ML-r2SCAN+rVV10 predicts that Ba$_{6}$Mn$_{2}$At$_{10}$Pb$_{3}$ in P$\bar{1}$, triclinic has a hole mass of 2.20 m_e.
ML-r2SCAN+rVV10 gives CaFe$_{4}$(AsO$_{4}$)$_{2}$(SO$_{4}$)$_{4}$ in Fddd, orthorhombic a hole mass of 6.3 m_e.
ML-r2SCAN gives Sr$_{5}$Si$_{2}$As$_{6}$ in Pbam, orthorhombic a hole mass of 0.54 m_e.
ML-r2SCAN predicts that the aluminum scandium rhodium oxide Al$_{12}$Sc$_{4}$Rh$_{2}$O$_{15}$ in Pmn2$_{1}$, orthorhombic has a hole mass of 2.03 m_e.
ML-r2SCAN+rVV10 gives C17H12BrBO2 in P-1 a hole mass of 7.7 m_e.
ML-r2SCAN+rVV10 predicts that ordered Rb$_{1.5}$Na$_{0.5}$ThS$_{3}$ in C2/m, monoclinic has a hole mass of 3.3 m_e.
ML-r2SCAN+rVV10 gives RbLiHgS2 in I-4m2 a hole mass of 1.03 m_e.
ML-r2SCAN+rVV10 predicts that C8H12N6O3 in P-1 has a hole mass of 8.3 m_e.
ML-r2SCAN+rVV10 predicts that O$_{12}$H$_{12}$CoS in C2, monoclinic has a hole mass of 22.1 m_e.
ML-r2SCAN+U predicts that Li$_{8}$TiCo$_{3}$NiSn$_{3}$Se$_{16}$ in P$\bar{3}$m1, trigonal has a hole mass of 1.75 m_e.
ML-r2SCAN gives SrTiMo3N8 in P1 a hole mass of 2.36 m_e.
ML-r2SCAN+rVV10 predicts that BaGeSe2 in Pm has a hole mass of 0.64 m_e.